Surrogate-model predictions

Compound	Theory	Work of separation W<sub>sep</sub> [J/m^2]
OsAs<sub>2</sub>(101) deposited on TcP<sub>3</sub>(100)	ML-predicted r²SCAN+rVV10	2.3